Estimates, from a fitted model

# ML-estimated elastic constant c11 [GPa]; ML-estimated volume per atom [Å³]; ML-estimated linear expansion coefficient [10⁻⁶/K]; ML-estimated thermal conductivity [W m⁻¹ K⁻¹]; ML-estimated bulk modulus [GPa]
MgN | 210, 11.30, 12.3, 10.7, 106
AlNbMo | 320, 15.98, 7.8, 16.0, 199
KLuZr2Mo4S18 | 52, 24.8, 15.9, 1.71, 24.2
Ba₂Ge₃Te₂S₄ | 63, 28.6, 14.0, 0.88, 30.8
NiCoNb | 310, 12.93, 9.9, 20.2, 216
Rh₂HoCB₂ | 300, 12.09, 6.8, 21.2, 208
Y2Ho6Ti6Al2O27 | 310, 11.67, 8.8, 1.88, 184
Ni₅Ca₈ | 57, 26.1, 19.9, 16.4, 37.0
Ga₂₃Mn₂₃Ni₅₄ | 150, 12.43, 14.7, 26.9, 139
Co₀.₇₃Fe₀.₂₇ | 220, 11.38, 9.6, 109, 174
ordered Al₀.₅In₀.₅As | 100, 25.0, 5.3, 8.0, 68
CsBaF3 | 66, 23.5, 23.9, 1.55, 36.6
HfNb | 170, 20.0, 7.5, 18.3, 127
Rb4Cl2O [I4/mmm] | 36, 33.5, 30.2, 0.88, 16.9
Mg₀.₄₇Fe₀.₅₃O [Fm3̄m] | 250, 9.92, 10.9, 7.9, 153
Bi₂Ni₃MnO₇ | 170, 12.25, 10.7, 2.07, 116
Ta₀.₉₂As₀.₆P₀.₄ | 340, 16.61, 6.9, 9.5, 205
SrF₀.₀₅Cl₁.₉₅ | 69, 27.6, 25.9, 1.80, 36.1
Co₂S₃ (cobalt sesquisulfide) | 180, 14.78, 11.3, 7.7, 104
In₄MgGe₃B₂C₂ | 160, 17.39, 9.5, 3.57, 90
Fe0.84Mn0.16 | 200, 12.08, 12.3, 33.5, 139
CuF (cuprous fluoride) | 76, 13.38, 10.0, 2.26, 62
Sn₇Mo₃ | 170, 20.9, 12.4, 4.66, 108
Ga₂Ge₃Mn₃O₁₂ | 270, 10.82, 6.7, 3.94, 166